Properties predicted by machine learning for known or invented materials (not simulated directly).

Crystal; Symmetry; Method; Lowest plasma frequency [eV]
Ca8AgAu2; #8; ML-DFT (r2SCAN); 2.31